Machine-learning estimates, not calculations

According to ML-estimated r²SCAN+rVV10, cubic silver chloride (100) grown on cubic sodium sulfide (111) has a work of interfacial separation of 0.6 J/m2.
According to ML-estimated r²SCAN+rVV10, L12-ordered CuAu3(100) grown on fcc copper(110) has a work of interfacial separation of 3.22 J/m2.
At the ML-estimated r²SCAN+rVV10 level, orthorhombic nickel monosilicide (001) grown on hexagonal cobalt(10-11) shows a work of interfacial separation of 3.84 J/m2.
According to ML-estimated r²SCAN+rVV10, cubic MgAu(100) grown on face-centered cubic palladium(111) has a work of interfacial separation of 3.52 J/m2.
According to ML-estimated r²SCAN+rVV10, the N-terminated tungsten carbide-structured tantalum nitride (10−12)–palladium(111) interface (remark: this method has passed no lab check, and failed one on pairs that react) has a work of separation (WoS) of 2.41 J/m2.
At the ML-estimated r²SCAN+rVV10 level, orthorhombic Pd3S(001) grown on cubic yttrium oxide (110) (remark: this method failed a lab check: work of separation) shows a work of interfacial separation of 1.5 J/m2.
At the ML-estimated r²SCAN+rVV10 level, trigonal zirconium disulfide (0001) grown on orthorhombic ScAlN2(010) [wurtzite (10-10)] shows a work of interfacial separation of 0.85 J/m2.
According to ML-estimated r²SCAN+rVV10, cubic iron rhodium (100) grown on hexagonal nickel antimonide (10-11) has a work of interfacial separation of 3.92 J/m2.
According to ML-estimated r²SCAN+rVV10, R-3c Zr3O(10-11) on P63/mmc Zr2InN(10-10) has a work of interfacial separation of 1.89 J/m2.
At the ML-estimated r²SCAN+rVV10 level, the Sc-terminated scandium diboride (0001)–gallium(010) interface (remark: this method has passed no lab check, and failed one on pairs that react) shows a work of separation (WoS) of 2.89 J/m2.
At the ML-estimated r²SCAN+rVV10 level, CsCl-type TiRe(111) grown on fluorite-type PtIn2(111) shows a work of interfacial separation of 4 J/m2.
According to ML-estimated r²SCAN+rVV10, orthorhombic Pd2B(110) grown on orthorhombic iron diselenide (010) (remark: this method failed a lab check: work of separation) has a work of interfacial separation of 1.35 J/m2.